At the ML-r2SCAN with HSE06 band edges level, a Nb3Rh contact on InGaP2(110) (remark: this method failed a lab check) shows a φBn of 0.79 eV.